Values estimated by a neural network for real and hypothetical materials:

We ran ML-DD-RSH-CAM on N on Se's site in GaSe in R3m (remark: further charges may be stable) and found that its E(+1/0) - E_VBM is 0.23 eV.
We ran ML-r²SCAN with HSE06 band edges on O-site F in LiLa2FeO6 in R-3 (remark: further charges may be stable) and found that its E(+1/0) - E_VBM is 1.94 eV.
We ran ML-HSE on a vacant Sb site in Mg7Cd2Sb2As4 in Cm (remark: further charges may be stable) and found that its E(+1/0) - E_VBM is 0.83 eV.
When a native Sc interstitial in Sc3PSe3S in Cm is calculated with ML-DD-RSH-CAM (remark: further charges may be stable), the E(+1/0) - E_VBM is 1.16 eV.
We ran ML-HSE on an In-on-Ga antisite in In7GaSe8 in P1 (remark: further charges may be stable) and found that its E(+1/0) - E_VBM is 0.24 eV.
We ran ML-r²SCAN+rVV10 with HSE06 band edges on Se on Ga's site in LiGa5Se8 in P-42m (remark: further charges may be stable) and found that its E(+1/0) - E_VBM is 0.59 eV.
When a vacant O site in strontium bismuth tantalum oxide in Cmc21 is calculated with ML-HSE (remark: further charges may be stable), the E(+1/0) - E_VBM is 3.89 eV.
We ran ML-HSE on interstitial H in SeO3 in R-3c (remark: further charges may be stable) and found that its E(+1/0) - E_VBM is 2.43 eV.
We ran ML-r²SCAN+rVV10 with HSE06 band edges on Al-site Si in Ba2CaAl2As4 in C2/m (remark: further charges may be stable) and found that its E(+1/0) - E_VBM is 0.78 eV.
We ran ML-r²SCAN+rVV10 with HSE06 band edges on S vacancy in AgCd2InS4 in Pmn21 (remark: further charges may be stable) and found that its E(+1/0) - E_VBM is 0.91 eV.
When Zr on In's site in In2SiTe in I-42d is calculated with ML-HSE (remark: further charges may be stable), the E(+1/0) - E_VBM is 0.80 eV.
We ran ML-DD-RSH-CAM on B-site Si in BaHf(BO3)2 in R-3c (remark: further charges may be stable) and found that its E(+1/0) - E_VBM is 5.25 eV.
We ran ML-HSE on As-site Cr in Ta4Co5As5 in I-4 (remark: further charges may be stable) and found that its E(+1/0) - E_VBM is 0.53 eV.
When Nb on Zr's site in BaZrO3 in Pm-3m is calculated with ML-HSE (remark: further charges may be stable), the E(+1/0) - E_VBM is 3.82 eV.
When interstitial S in Mg5O4S in Immm is calculated with ML-HSE (remark: further charges may be stable), the E(+1/0) - E_VBM is 0.88 eV.
We ran ML-DD-RSH-CAM on S-site Br in IrSiS in P21/c (remark: further charges may be stable) and found that its E(+1/0) - E_VBM is 1.56 eV.